A fitted model's guesses for known or invented materials.

ML-r2SCAN with HSE06 band edges run on Ge (001) covered by NbGe2 (remark: this method failed a lab check) finished: n-SBH = 0.60 eV
ML-r2SCAN+rVV10 with HSE06 band edges run on fcc Ni (111) contact to α-AlAsO4 (01-12) (remark: this method failed a lab check) finished: n-SBH = 1.72 eV
ML-r2SCAN+rVV10 run on TiCo3S5 in P-3m1 finished: ΔHf = -0.74 eV/atom
ML-DFT (r2SCAN) run on Ga2InPd2Mn in P-3m1 finished: plasma energy = 5.67 eV